At the ML-r2SCAN meta-GGA level, the nickel manganese sulfide NiMn5S8 (space group F-43m, No. 216) shows a G of 26 GPa.
At the ML-r2SCAN meta-GGA level, Mg5GdSr5LiO12 (space group P21, No. 4) shows a G of 60 GPa.
According to ML-r2SCAN meta-GGA, the scandium iridium phosphide Sc6IrP2 (space group P-62m, No. 189) has a G of 51 GPa.
At the ML-r2SCAN meta-GGA level, the Sc-Th-In compound Sc11ThIn12 (space group C2/m, No. 12) shows a G of 35 GPa.